compound, space group, functional, predicted energy band gap [eV]
monoclinic C16H12N4O4Zn, C2/c, ML-HSE06, 4.23
monoclinic YInGeS4, P21, ML-HSE06, 2.11